Values estimated by a neural network for real and hypothetical materials (not simulated directly)

Within ML-r2SCAN, Mg15ZnAg4 (space group P4/mmm) is found to have a magnetic moment of 0.000 μB per atom.